Estimates, from a fitted model

For each compound: ML-estimated volume per atom [Å³]; ML-estimated highest phonon frequency [wavenumbers]; ML-estimated melting temperature T_m [K]
ClH2InO2: 12.77, 2700, 874
As2LiSb7Yb: 26.2, 240, 851
AlF5N2S2Se: 16.91, 1300, 419
CaHLiO4Si: 10.46, 1800, 1375
Ga15Hf5La3O37: 11.96, 820, 1940
SSi3Sn5: 25.3, 360, 762
K2CoCuC6N6: 16.26, 2000, 718
C4H7S2ClIN: 14.32, 3200, 408